Machine-learned estimates follow: all values approximate what the named method would give, and none is a calculation or measurement. Some random noise has been added.

For the 1NN complex of interstitial Au with interstitial Cl in GaN (P63mc), the defect binding energy (pair and separate parts all uncharged, positive means bound) expected from estimated HSE06 is about 0.4 eV.
We consider a layer of Bi(0001) on a substrate of Mo-ended SrMoO3(001) (cubic perovskite structure) with Cl at a dose of 6.4e14 cm^-2 sandwiched between them (remark: not checked against measurements), for which the estimated r2SCAN relaxed work of separation (cost per unit area of detaching the film, with the impurity on the more favourable face) is 0.31 J/m².
The estimated HSE06 value of the pairing energy (isolated neutral defects minus neutral pair, positive if bound) for the Be_In substitutional defect in the first coordination shell of a single P atom replacing O in bixbyite In2O3 is about 2.37 eV.
For a system consisting of the In(101)/Al-ended aluminium diboride-type AlB2(0001) junction incorporating F at an areal density of 2.9 nm^-2 (remark: this method has passed no lab check, and failed one on pairs that react), the estimated r2SCAN+rVV10 work of separation is about 0.5 J/m².
The estimated HSE06 prediction for the overall cluster binding energy (all species neutral, positive when more stable than the fully separated parts) of the dopant-decorated vacancy Sb3GeV in Si is 5.5 eV.
Modelling an interstitial Li atom at an interface site in the TaC/Ge(110) stack (remark: an idealized interface) with estimated r2SCAN, one finds that the segregation energy (energy change on moving the dopant from inside the semiconductor to its most stable interface site) is -0.5 eV.
Going by estimated HSE06, the binding energy (neutral pair relative to its separate neutral parts, positive if bound) for zinc-blende ZnS containing the N_S substitutional defect and Ta at an interstitial site as nearest neighbours should be 4.3 eV.
Question: For Pd(111) on IrO2(110) (rutile structure) with Cl at a coverage of 3/4 ML trapped beneath the film (remark: this method has passed no lab check, and failed one on pairs that react), what is the relaxed separation work (lower of the values for leaving the impurity on the film or on the substrate) in estimated r2SCAN+rVV10? Answer: 1.8 J/m2.
Within estimated HSE06, the binding energy (drop in energy from two distant neutral defects to one neutral pair) for the 1NN complex of a single Nb atom replacing Si with a vacancy on the Ge sublattice in SiGe comes to about 2.3 eV.
In the case of Au(001) in contact with Ga2O3(010) (β-gallia structure) across an interface containing B at a coverage of 1/4 ML (remark: this method failed a lab check: a work of adhesion's change between two substrates), the relaxed separation energy per unit area from estimated r2SCAN+rVV10 is 1.52 J/m2.
Question: For the Pt(111)-on-LiNbO3(11-20) (lithium niobate structure) interface carrying Cr at a coverage of 0.50 ML (remark: this method failed a lab check: a work of adhesion's change between two substrates), what is the relaxed work of separation (cost per unit area of detaching the film, with the impurity on the more favourable face) in estimated r2SCAN+rVV10? Answer: 1.95 J/m².
With estimated HSE06, the defect-pair binding energy for one Na atom in an interstitial position with substitutional Hf on the Si site as its nearest neighbour in SiGe (F-43m) (remark: all defects neutral) is 0.8 eV.
[estimated r2SCAN] The best-site segregation energy for an interface between Nb and Si(001) containing one S atom in an interstitial position (remark: an idealized interface) is -1.5 eV.
